Estimated by a model fitted to DFT

compound	theory	remark	work of separation [J/m²]
ZrTe3(001)/Mg2Sn(110) interface	surrogate r2SCAN+rVV10	this method failed a lab check: work of separation	0.55
I4/mmm TiAl3(001) on Fd-3m LaRh2(100)	surrogate r2SCAN+rVV10	-	4.19